Estimates for ideal, clean interfaces

Hf3AlN(021) [Cmcm]/Nb4N5(100) [I4/m] interface
functional: estimated r²SCAN+rVV10
work of separation: 3.61 J/m²